Estimated by a model fitted to DFT

| Compound | Method | Remark | Work of separation W_sep [J/m^2] |
|---|---|---|---|
| Fd-3m LaRh2(110) on Fm-3m Na2O(110) | ML-estimated r²SCAN+rVV10 | this method failed a lab check: work of separation | 1.73 |
| β-gallia-structured gallium oxide (100)–lithium (110) interface | ML-estimated r²SCAN+rVV10 | this method failed a lab check: a work of adhesion's change between two substrates | 1.5 |
| film of TaRu (101) (P4/mmm) on lanthanum copper oxysulfide (001) (P4/nmm) | ML-estimated r²SCAN+rVV10 | this method failed a lab check: work of separation | 2.43 |
| I4/m Ti5Se4(110) on P-3m1 CaCd2As2(10-11) | ML-estimated r²SCAN+rVV10 | this method failed a lab check: work of separation | 0.65 |